Estimated by a model fitted to DFT

Within ML-estimated r2SCAN+rVV10, PtGe2(010) [Pnnm]/CuAlO2(11-20) [R-3m] (remark: this method failed a lab check: work of separation) is found to have a work of separation of 1 J/m². NiSi(111) [Pnma]/PtCoO2(0001) [R-3m] was studied in ML-estimated r2SCAN+rVV10, where its work of separation equals 5.8 J/m². CaSe(100) [Fm-3m]/Cu2CdGeSe4(001) [I-42m] was studied in ML-estimated r2SCAN+rVV10, where its work of separation equals 0.6 J/m². Nb2AlC(10-10) [P6_3/mmc]/NbTe4(110) [P4/mcc] was studied in ML-estimated r2SCAN+rVV10, where its work of separation equals 1.2 J/m². Nb3Sn(110) [Pm-3n]/Er(0001) [P6_3/mmc] was studied in ML-estimated r2SCAN+rVV10, where its work of separation equals 3.3 J/m². Within ML-estimated r2SCAN+rVV10, Ta4AlC3(0001) [P6_3/mmc]/TaAs(103) [I4_1md] is found to have a work of separation of 3.5 J/m². Within ML-estimated r2SCAN+rVV10, P-3m1 CaCd2Sb2(01-11) on F-43m BeS(110) is found to have a work of separation of 0.3 J/m². Within ML-estimated r2SCAN+rVV10, Ti(0001) [P6_3/mmc]/In(101) [I4/mmm] is found to have a work of separation of 2.7 J/m². Na(110) [Im-3m]/RuIn3(001) [P4_2/mnm] was studied in ML-estimated r2SCAN+rVV10 (remark: this method failed a lab check: work of separation), where its work of separation equals 1.2 J/m². Within ML-estimated r2SCAN+rVV10, NbN(100) [Fm-3m]/Hf2Si(101) [I4/mcm] is found to have a work of separation of 3.4 J/m². PtAl(110) [P2_13]/Cu3NbSe4(110) [P-43m] was studied in ML-estimated r2SCAN+rVV10 (remark: this method failed a lab check: work of separation), where its work of separation equals 1.3 J/m². Within ML-estimated r2SCAN+rVV10, P4/mbm Hf3Si2(110) on F-43m ZnS(111)A (remark: this method failed a lab check: work of separation) is found to have a work of separation of 2.5 J/m². NbRu(101) [P4/mmm]/SnWO4(010) [Pnna] was studied in ML-estimated r2SCAN+rVV10 (remark: this method failed a lab check: work of separation), where its work of separation equals 1.8 J/m². Within ML-estimated r2SCAN+rVV10, CoSi(110) [P2_13]/VIr3(110) [Pm-3m] is found to have a work of separation of 4.7 J/m². Within ML-estimated r2SCAN+rVV10, WN(10-10) [P-6m2]/InSb(100) [F-43m] (remark: this method failed a lab check: work of separation) is found to have a work of separation of 0.6 J/m². Within ML-estimated r2SCAN+rVV10, Y2BiO2(001) [I4/mmm]/SrS(100) [Fm-3m] (remark: this method failed a lab check: work of separation) is found to have a work of separation of 0.5 J/m². NiSb2(010) [Pnnm]/FeSi(110) [P2_13] was studied in ML-estimated r2SCAN+rVV10 (remark: this method failed a lab check: work of separation), where its work of separation equals 1.9 J/m². Ni3C(10-14) [R-3c]/CoF2(100) [P4_2/mnm] was studied in ML-estimated r2SCAN+rVV10 (remark: this method failed a lab check: work of separation), where its work of separation equals 0.9 J/m². AlP(100) [F-43m]/GaAs(110) [F-43m] was studied in ML-estimated r2SCAN+rVV10, where its work of separation equals 1 J/m². Within ML-estimated r2SCAN+rVV10, Ti3AlN(110) [Pm-3m]/Na(100) [Im-3m] is found to have a work of separation of 1 J/m². Within ML-estimated r2SCAN+rVV10, CaTiO3(001) [Pnma]/MgSc2S4(110) [Fd-3m] is found to have a work of separation of 0.9 J/m². Within ML-estimated r2SCAN+rVV10, a La(001) coating on tetragonal zirconia-structured HfO2(101) (remark: this method failed a lab check: a work of adhesion's change between two substrates) is found to have a work of separation of 1.4 J/m². Within ML-estimated r2SCAN+rVV10, HfW2(110) [Fd-3m]/ZrO2(110) [Fm-3m] (remark: this method failed a lab check: work of separation) is found to have a work of separation of 2.9 J/m². P6/mmm MgB2(10-10) on Pm-3m FeCo(110) was studied in ML-estimated r2SCAN+rVV10, where its work of separation equals 4.6 J/m².